{"compound": "Im-3m W(100) on a Fm-3m K2O(111) substrate", "method": "ML-r2SCAN+rVV10", "remark": "this method failed a lab check", "work of separation [J/m²]": 0.59}